Lab notebook, p. 12: La2TbWO6, ML-estimated volume per atom = 13.62 Å^3
Lab notebook, p. 12: Rb₂Si₂Zn₃S₈, ML-estimated volume per atom = 24.0 Å^3
Lab notebook, p. 12: Sr2BN, ML-estimated volume per atom = 22.7 Å^3
Lab notebook, p. 12: BaPr2CdSe5, ML-estimated volume per atom = 28.9 Å^3
Lab notebook, p. 12: Fe₃Al₉S₂O₉, ML-estimated volume per atom = 12.23 Å^3
Lab notebook, p. 12: BaCaTi₄N₄O₄, ML-estimated volume per atom = 12.83 Å^3
Lab notebook, p. 12: Ni₂H₁₃C₆N₇OF₅, ML-estimated volume per atom = 10.87 Å^3
Lab notebook, p. 12: RbB₂₁H₁₈, ML-estimated volume per atom = 10.48 Å^3
Lab notebook, p. 12: Zn₇N₃, ML-estimated volume per atom = 12.85 Å^3
Lab notebook, p. 12: DyMgTl, ML-estimated volume per atom = 24.7 Å^3
Lab notebook, p. 12: K₀.₀₃Rb₀.₉₇V₃Se₂O₁₂, ML-estimated volume per atom = 14.31 Å^3